ML-r²SCAN+rVV10 gives a CaMg2Sb2(0001) [P-3m1]/WC(10-11) [P-6m2] junction (remark: this method failed a lab check) a W_sep of 2.24 J m-2.
ML-DFT (r2SCAN) gives Li2MgSnTa2W3O18 (space group P1) a static dielectric constant of 29.6.
ML-r²SCAN+rVV10 gives a-Si23.7P5.2Ge3.6O67.5 (remark: a learned potential made the glass) a modulus of elasticity in tension of 61 GPa.
ML-r²SCAN with HSE06's shift gives a-Hf19Ta6.5Sn5.2Si1.6O67.7 (remark: a learned potential made the glass; this method failed a lab check) an estimated Tauc gap of 4.72 eV.
ML-r²SCAN+rVV10 with HSE06 band edges predicts that Bi_Sr in Sr2GaInSe5 (space group Cmc21, No. 36) (at the chemical potential limit most favorable to the defect) (remark: further charges may be stable) has an E_form (EF at midgap) of 0.04 eV.
ML-r²SCAN+rVV10 predicts that C12H15NO5S (space group P21, No. 4) has a heat of formation of -0.31 eV per atom.
ML-r²SCAN with HSE06 band edges gives interstitial Te in Ca2Ti3Te8 (space group C2/m) (remark: further charges may be stable) a (+1/0) thermodynamic transition level above the valence band edge of 0.27 eV.
ML-DFT (r2SCAN) gives crystalline Nb3Os on amorphous Al2O3 (remark: a learned potential made the glass) an unrelaxed work of separation of 3.07 J m-2.
ML-r²SCAN+rVV10 gives the (110) face of Na6Li3Np3Bi3O20 (space group I-4, No. 82) an E_vac − E_VBM of 5.41 eV.
ML-DFT (r2SCAN) predicts that YSc9Cr2Si9 (space group C2/m, No. 12) has an intraband plasma frequency of 1.32 eV.
ML-r²SCAN+rVV10 gives the ThNI bilayer (remark: this method failed a lab check) a work of separation W_sep of 0.277 J m-2.
ML-r²SCAN with HSE06 band edges gives a CuS/BeTe(001) Schottky junction (remark: this method failed a lab check) an n-type SBH of 2.11 eV.
ML-r²SCAN+rVV10 gives a Ba2SnO4(001) [I4/mmm]/CdZnTe2(112) [P-4m2] [zincblende (110)] junction (remark: this method failed a lab check) a W_sep of 0.41 J m-2.
ML-r²SCAN+rVV10 gives amorphous Ti42B27Hf25Zr6 oxide (remark: a learned potential made the glass) a ρ of 5.14 g/cm3.
ML-r²SCAN with HSE06 band edges gives a RuSb/ZnO(0001) Schottky junction (remark: this method failed a lab check) an n-type SBH of -0.51 eV.
ML-hybrid DFT (HSE06) gives KAl(SeO4)2 (space group P-3m1, No. 164) an electronic part of the relative permittivity (εel) of 2.47.
ML-r²SCANh gives Ti15SnS32 (space group R-3m, No. 166) a heat of formation of -1.45 eV per atom.
ML-DFT (r2SCAN) predicts that the largely disordered CdHf/a-HfO2 interface (remark: a learned potential made the glass) has an unrelaxed work of separation of 2.94 J m-2.
ML-DFT (r2SCAN) gives Lu9Mn4HgS20 (space group F-43m, No. 216) an intraband plasma frequency of 0.67 eV.
ML-r²SCAN+rVV10 gives Cu2ZnSnS4 (space group P-42m, No. 111) a bulk modulus K of 81 GPa.
ML-r²SCAN with HSE06 band edges gives a TiFe2Ga/AlN(000-1) Schottky junction (remark: this method failed a lab check) an n-type SBH of 1.92 eV.
ML-HSE06 with spin–orbit coupling gives the InGaAs (In content 62.5%)–Zn0.125Cd0.5625Mg0.3125S0.5Se0.5 heterointerface on a (001) InP substrate (remark: this method failed a lab check) a VBO (first layer − the second layer) of 1.34 eV.
ML-DFT (r2SCAN) gives the (001) face of PaFe2S2 (space group I4/mmm, No. 139) a workfunction of 3.88 eV.
ML-DFT (r2SCAN) gives NaSiAuTlP2 (space group P21/m) a heat of formation of -0.28 eV per atom.
ML-r²SCAN+rVV10 predicts that monolayer WSSe (Se side down) in contact with TaC(100) has an unrelaxed work of separation W_sep of 0.54 J m-2.
ML-r²SCAN with HSE06 band edges gives a Re/c-BN(110) Schottky junction (remark: this method failed a lab check) an n-type SBH of 3.15 eV.
ML-DFT (r2SCAN) gives La6Mg22Zn (space group Fm-3m, No. 225) an estimated band gap Eg of 0.00 eV.
ML-r²SCAN with HSE06 band edges predicts that Br_S in Bi4Au4S9 (space group Pnma, No. 62) (at the chemical potential limit most favorable to the defect) (remark: further charges may be stable) has an E_form (EF at midgap) of 0.46 eV.
ML-DFT (r2SCAN) predicts that HfZn3Bi2 (space group Imm2, No. 44) has a mean linear CTE at 300 K of 15.6 ×10⁻⁶ K⁻¹.
ML-r²SCAN+rVV10 with HSE06 band edges gives Zn(0001)/rock salt-type KCl(001) an n-type SBH of 3.03 eV.
ML-DFT (r2SCAN) predicts that a-Si24.7Zr6.1La3O66.2 (remark: a learned potential made the glass) has an ε(0) of 7.12.
ML-r²SCAN with HSE06's shift predicts that amorphous Ta44Al33Sr23 oxide (remark: a learned potential made the glass; this method failed a lab check) has an estimated Tauc gap of 5.10 eV.